Properties predicted by machine learning for known or invented materials (not calculations):

Task: estimate the ML-r2SCAN meta-GGA result for amorphous Si90Hf10 oxynitride with 15% N (remark: a learned potential made the glass).
Answer: ε(0) 5.25